Estimated by a model fitted to DFT

Compound; Method; Remark; Interfacial work of separation [J/m²]
AlTi₄N₃(0001) (P6₃/mmc)/rhodium trifluoride (011̄2) (R3̄c); estimated r2SCAN+rVV10; this method failed a lab check: work of separation; 5.05
aluminum(111) (Fm3̄m)/Na₃OCl(110) (Pm3̄m); estimated r2SCAN+rVV10; this method failed a lab check: work of separation; 0.68
CoSn(101̄0) (P6/mmm)/LaCuO₃(011̄2) (R3̄c); estimated r2SCAN+rVV10; -; 3.67
I4/mcm Cr5B3(101) on R-3c LaCuO3(01-12); estimated r2SCAN+rVV10; -; 5.7
I4/mmm Y2BiO2(001) on Pm-3m Na3OCl(100); estimated r2SCAN+rVV10; this method failed a lab check: work of separation; 1.3
HfW₂(100) (Fd3̄m)/LaGa₂(0001) (P6/mmm); estimated r2SCAN+rVV10; -; 3.86
Sr₄As₂O(001) (I4/mmm)/barium oxide (100) (Fm3̄m); estimated r2SCAN+rVV10; -; 0.67
Fd-3m LaMg2(110) on Pbcn V2C(110); estimated r2SCAN+rVV10; -; 2.91
KTbS₂(101̄4) (R3̄m)/silver chloride (110) (Fm3̄m); estimated r2SCAN+rVV10; -; 0.94
Immm V3B4(110) on Fm-3m Co(111); estimated r2SCAN+rVV10; -; 4.52
barium hexafluorogermanate (101̄0) (R3̄m)/Cd₂GeAs₄(001) (Pnma); estimated r2SCAN+rVV10; -; 0.4
titanium nitride (100) (Fm3̄m)/praseodymium oxysulfide (0001) (P3̄m1); estimated r2SCAN+rVV10; this method failed a lab check: work of separation; 0.96
indium(101) in contact with TaN-terminated ditantalum nitride (101̄1) (ε-Fe2N structure); estimated r2SCAN+rVV10; this method has passed no lab check, and failed one on pairs that react; 1.86
rhodium silicide (100) (P2₁3)/silver aluminum telluride (101) (I4̄2d); estimated r2SCAN+rVV10; this method failed a lab check: work of separation; 1.06
aluminum(111) (Fm3̄m)/rhodium trifluoride (101̄4) (R3̄c); estimated r2SCAN+rVV10; this method failed a lab check: work of separation; 3.89
Pm-3n W(111) on Fm-3m K2PtCl6(111); estimated r2SCAN+rVV10; this method failed a lab check: work of separation; 1.98
copper(111) (Fm3̄m)/tantalum digermanide (0001) (P6₂22); estimated r2SCAN+rVV10; -; 3.23
hafnium disilicide (021) (Cmcm)/platinum silicide (011) (Pnma); estimated r2SCAN+rVV10; -; 2.24
NbAu₂(101̄0) (P6/mmm)/calcium sulfate (100) (Cmcm); estimated r2SCAN+rVV10; this method failed a lab check: work of separation; 1.02
lutetium(0001) (P6₃/mmc)/6H silicon carbide (0001)A; estimated r2SCAN+rVV10; this method failed a lab check: work of separation; 4.71
yttrium diboride (101̄1) (P6/mmm)/magnesium ditelluride (100) (Pa3̄); estimated r2SCAN+rVV10; this method failed a lab check: work of separation; 1.64
silver(110) (Fm3̄m)/Zr₃Te(110) (I4̄); estimated r2SCAN+rVV10; -; 3.11
strontium(111) in contact with gallium nitride (101̄0) (wurtzite structure); estimated r2SCAN+rVV10; this method failed its lab check; 1.72
Pt(111) on MoN(10−11) (δ-MoN structure); estimated r2SCAN+rVV10; this method has passed no lab check, and failed one on pairs that react; 3.68